Calculated results with some random noise added

According to approximate HSE06, vacancy-assisted Al on Si sites (with V_Si) [0] in silicon (unpaired electrons: 1) has a long-range migration barrier (in all three dimensions) of 1.67 eV.
According to approximate r2SCAN, substitutional C on the O sublattice diffusing with a O vacancy carrying total charge 0 in hexagonal La2O3 has a diffusion barrier (within the (0 0 1) plane) of 1.34 eV.